Surrogate-model predictions

When an interstitial F atom immediately neighbouring the In-on-B substitution in hexagonal BN is calculated with ML-HSE06, the binding energy with the Fermi level at mid-gap is 1.19 eV.
When the O_P-Na_i complex in zinc-blende InP (F-43m) is calculated with ML-predicted HSE06, the binding energy (positive if they attract) (O_P(0) + Na_i(+1) → O_P–Na_i(+1)) is 0.22 eV.
When an O_i interstitial beside substitutional germanium on the aluminum sublattice in wurtzite AlN is calculated with surrogate HSE06, the binding energy (Fermi level at the conduction band's bottom) is -0.11 eV.
When interstitial Sn diffusion in CaF2 (Fm-3m) (fluorite-type, charge 0) is calculated with ML-r2SCAN, the migration barrier is 0.85 eV.
When In on Ga's site next to interstitial Cr in In0.5Ga0.5As, with In and Ga in alternate (001) planes (the real alloy is mostly random) is calculated with ML-estimated HSE06, the neutral-state association energy is 0.16 eV.
When one Cu atom in an interstitial position next to substitutional C on the O site in orthorhombic Si2N2O is calculated with estimated HSE06, the binding energy associated with C_O(-2) + Cu_i(-1) → C_O–Cu_i(-3) is -0.24 eV.
When Cl interstitial in the -1 charge state in MgO (rock-salt) is calculated with ML-estimated r2SCAN, the diffusion barrier is 1.44 eV.
When the -2 state of substitutional Hf on the Ga sublattice diffusing with a Ga vacancy in GaSb (F-43m) (zinc-blende) is calculated with estimated r2SCAN, the diffusion barrier is 1.91 eV.
When interstitial Cu diffusion in CdTe (F-43m) (zinc-blende, charge 0) is calculated with surrogate r2SCAN, the migration barrier is 0.35 eV.
When Re on Al's site next to interstitial Na in θ-Al2O3 is calculated with surrogate HSE06 (remark: shallow levels aren't counted), the distance of the 0/-1 level below the conduction band is 0.23 eV.
When a Be substitutional on B adjacent to a vanadium interstitial defect in cubic boron monoarsenide is calculated with ML-HSE, the pair binding energy (Fermi level at the conduction band minimum, positive means attraction) is 0.38 eV.
When C(O) diffusing via V(O) in the 0 charge state in SnO (P4/nmm) (tetragonal) is calculated with ML-estimated HSE06, the rate-limiting migration barrier is 1.57 eV.
When the C_i-N_i pair in C (Fd-3m) is calculated with estimated HSE06, the binding energy (attraction positive) for C_i(0) + N_i(-1) → C_i–N_i(-1) is 4.53 eV.
When sodium substituting for tungsten next to a tungsten vacancy in bulk 2H-WSe2 is calculated with estimated HSE06, the complex binding energy with E_F at mid-gap is 2.29 eV.
We ran ML-estimated HSE06 on a vacant Hf site adjacent to the O_Hf substitutional defect in monoclinic HfO2 (P21/c) (remark: shallow levels aren't counted) and found that its ε(-3/-4) above the valence band maximum is 2.32 eV.
We ran estimated HSE06 on a complex of Al on the Zr site and substitutional Ta on the Zr sublattice in monoclinic ZrO2 and found that its complex binding energy, Al_Zr(0) + Ta_Zr(+1) → Al_Zr–Ta_Zr(+1) is 0.14 eV.
We ran ML-predicted HSE06 on the Ag-on-Si substitution and a single In atom replacing Si side by side in Si-I and found that its energy gain upon Ag_Si(+1) + In_Si(0) → Ag_Si–In_Si(+1) is 1.41 eV.
We ran ML-predicted HSE06 on W on the Si site next to a Mn interstitial in zircon, ZrSiO4 (remark: shallow levels aren't counted) and found that its ε(+1/0) referenced to the valence band edge is 4.45 eV.
We ran estimated HSE06 on Si on the O site paired with interstitial K in low quartz (SiO2) and found that its binding energy of the +1 complex is 0.57 eV.
We ran ML-estimated HSE06 on the C_Ga-K_i complex in wurtzite GaN and found that its binding energy with pair and constituents neutral is 1.05 eV.
When Sb on Si's site next to interstitial Cu in SiGe, ordered as zinc blende (the real alloy is random) is calculated with estimated HSE06 (remark: shallow levels aren't counted), the ε(+2/0) referenced to the valence band edge is 0.62 eV.
We ran ML-r2SCAN on O on Ti moving with a neighbouring V_Ti in Ti (P63/mmc) (hcp) and found that its migration energy is 1.19 eV.
We ran ML-predicted HSE06 on the P_O substitutional defect next to K at an interstitial site in fluorite CeO2 and found that its fixed-charge binding energy (q = +6) is -0.26 eV.
When one Zn atom in place of a host C atom as a nearest neighbour of the B_C substitutional defect in 4H-SiC is calculated with surrogate HSE06, the energy gain upon B_C(-1) + Zn_C(0) → B_C–Zn_C(-1) is 0.73 eV.